Predictions of a model fitted to DFT for possibly hypothetical materials:

compound, space group, method, remark, result
cubic HfC (100)/cubic PbSe (110), -, ML-r2SCAN+rVV10 with HSE06 band edges, this method failed a lab check, electron barrier -0.16 eV
CaRu4Sb12, C2, ML-r2SCAN, -, mean linear thermal expansion at 300 K 8.9 ppm/K